Surrogate-model predictions

According to ML-predicted DFT-HSE06, oxygen-site gallium next to indium-site zirconium (Ga$_{\mathrm{O}}$–Zr$_{\mathrm{In}}$) in bixbyite indium oxide (space group Ia-3, cubic) (remark: shallow levels aren't counted) has a transition level above valence band (+1/0) of 1.8 eV.
At the estimated DFT-HSE06 level, As on Zr's site next to a vacancy of Zr in monoclinic ZrO2 (space group P21/c) (remark: shallow levels aren't counted) shows a transition level above valence band (-3/-5) of 3.95 eV.